hexagonal YGe2 (P6222, no. 180) by ML-r²SCAN -> interband contribution to ε_2 at 2 eV 23.6